Calculated results with some random noise added

approximate HSE06 gives the nearest-neighbour pair of the Mg-on-Hf substitution and a vacancy left by a missing O atom in o-HfO2 (Pca21) (remark: the host may rearrange around Mg_Hf–v_O(+2)) a depth of the +2/0 level below the CBM of 4.56 eV.